A fitted model's guesses for known or invented materials (not simulated directly):

ML-r2SCAN+rVV10 run on Ra3Li4As4 in Immm, no. 71 finished: states at Fermi level with spin-orbit coupling = 0.0592 per eV per atom
ML-r2SCAN+rVV10 run on C15H6CuN7S in Pmn2_1, no. 31 finished: elastic constant (C13) = 13 GPa
ML-r²SCAN run on AuCoZr in I4mm, no. 107 finished: highest plasma frequency = 2.95 eV
ML-r²SCAN run on Zr3Mn2Ga6MoIr16 in R3m finished: reflectance (650 nm) = 55.8 %
ML-r²SCAN run on Ca2Rh4ZnAu3 in P-4m2 finished: reflectance (450 nm) = 53.7 %
ML-r²SCAN run on TiVMnN in I4mm finished: interband ε2 (0.5 eV) = 41.1
ML-r²SCAN run on HfGe2 in Fddd finished: permittivity at 633 nm (ε1) = 2.6
ML-r²SCAN run on PtVTi14 in P4/mmm, no. 123 finished: lowest plasmon = 11.5 eV
ML-r2SCAN with HSE06 band edges run on GeSi7 in P-43m, no. 215, Al substituting for Ge, in the growth regime where the defect forms most readily (remark: further charges may be stable) finished: formation energy with Fermi level at valence band top (charge 0) = 1.18 eV
ML-r²SCAN run on Al3Lu2Y3O12 in Ia-3d, no. 230 finished: highest phonon frequency = 836 cm-1
ML-r2SCAN+rVV10 with HSE06 band edges run on CdSe in F-43m, Br on Se's site, in the growth that favours it most (remark: further charges may be stable) finished: formation energy with Fermi level at valence band top (charge +1) = -1.03 eV
ML-r²SCAN run on LaAu10Pt2 in Fmmm finished: highest plasma frequency = 4.63 eV
ML-r²SCAN run on BaRhAs in Pnma finished: reflectance (450 nm) = 36.6 %
ML-r²SCAN run on Rh7Pt8NiV7La in Cmmm, no. 65 finished: resistivity times mean free path = 16.2 ×10⁻¹⁶ Ω m²
ML-r2SCAN+U run on GaMnZn2O5 in Ima2, no. 46 finished: vibrational free energy (1000 K) = -217 meV/atom
ML-r2SCAN shifted to the HSE06 gap run on SrCs2H4 in Pm, no. 6 finished: onset of direct absorption at 10 per μm = 4.38 eV